Estimated by a model fitted to DFT

ScNiSb(110) (F-43m)/GeSe(001) (Pnma) junction / ML-r²SCAN+rVV10 / separation work 1.36 J/m²
BaPd(010) (Cmcm)/Ca4As2O(101) (I4/mmm) junction / ML-r²SCAN+rVV10 (remark: this method failed a lab check: work of separation) / separation work 0.83 J/m²
AlInP2(112) (P-4m2) [zincblende (110)]/NaScO2(0001) (R-3m) junction / ML-r²SCAN+rVV10 / separation work 0.51 J/m²
BaSnO3(110) (Pm-3m)/Th2N2Te(103) (I4/mmm) junction / ML-r²SCAN+rVV10 / separation work 1.71 J/m²